- hexagonal CsGe₃InBi₄ [P6/mmm]: ML-r2SCAN+rVV10 formation energy 0.0 eV/atom